Output of a DFT surrogate for real and hypothetical materials (not first-principles results).

| compound | symmetry | system | method | remark | result |
|---|---|---|---|---|---|
| titanium nitride (001) deposited on lithium carbonate (001) | - | - | ML-r²SCAN+rVV10 with HSE06 band edges | - | electron Schottky barrier 2.00 eV |
| (211) tetragonal magnesium ferrite surface | I4<sub>1</sub>/a, #88 | from the bulk band edges | ML-HSE06 hybrid DFT | - | VBM depth below vacuum 7.01 eV |
| CaLa3CuSnSb5 | P1 | - | ML-r2SCAN meta-GGA | - | shear elastic modulus 27.7 GPa |
| melt-quenched amorphous Al<sub>16</sub>As<sub>27</sub>Se<sub>57</sub> (at.%) | - | - | ML-r²SCAN+rVV10 | a learned potential made the glass | density (d) 4.22 g/cc |
| rhombohedral Sn<sub>2</sub>Cs<sub>2</sub>O<sub>3</sub> | R-3m, #166 | - | ML-HSE06 hybrid DFT | - | electronic dielectric constant 4.29 |
| (130) orthorhombic Y<sub>6</sub>P<sub>5</sub> surface | Cmmm, #65 | - | ML-r2SCAN meta-GGA | - | vacuum work function 3.30 eV |
| orthorhombic Au<sub>2</sub>Bi<sub>3</sub>Sn<sub>30</sub>Ba<sub>10</sub> | Amm2, #38 | - | ML-r2SCAN meta-GGA | - | shear elastic modulus 17.0 GPa |
| Mn5Ga2Sn | I4/mmm | (114) surface | an ML model of the study of adsorption in HSE06 (starting from r²SCAN's structures) | - | hybrid-DFT (HSE06) adsorption energy for *H -0.76 eV |
| orthorhombic PtCs<sub>2</sub>Se<sub>2</sub> | Cmc2<sub>1</sub>, #36 | Pt antisite on the Cs site (Pt<sub>Cs</sub>) | ML-HSE06 hybrid DFT | further charges may be stable | (1+/0) level relative to the valence band maximum 0.44 eV |
| a-Hf<sub>0.8</sub>Al<sub>0.2</sub>O<sub>1.9</sub>/InAlAs<sub>2</sub> insulator-semiconductor interface | - | - | ML-r²SCAN with hybrid band edges | a learned potential made the glass; this method failed a lab check | electron barrier height 1.93 eV |
| MoIr on Ga2AsSb(110) | - | - | ML-r2SCAN meta-GGA | - | energy per unit interface area 1.02 J m-2 |
| hexagonal thallium indium disulfide (0001)/trigonal zirconium ditelluride (0001) | - | - | ML-r²SCAN+rVV10 | this method failed a lab check | ideal work of separation 0.22 J m-2 |